ML estimates for materials that may not exist:

| Formula | Space group | Theory | Predicted change in band gap per unit volumetric strain [eV] |
|---|---|---|---|
| RuOsSi3 | Pbcn, No. 60 | ML-r2SCAN | -0.22 |
| Cs4Al2Te5 | P-1, No. 2 | ML-r²SCAN+rVV10 | 0.41 |
| Ba5SSe4 | P-1 | ML-r²SCAN+rVV10 | 1.71 |
| Ti2Au2AlAs | I-42d | ML-r2SCAN | -0.84 |
| Ra2(TeO2)(TeO3) | Pm, No. 6 | ML-r2SCAN | 1.25 |
| Ni2Cu2O5 | Pna2_1, No. 33 | ML-r2SCAN | 0.73 |
| SrCu2HfO4 | P2/c | ML-r2SCAN | -1.31 |
| Rb4CuSi2O7 | P-1 | ML-r2SCAN | -0.38 |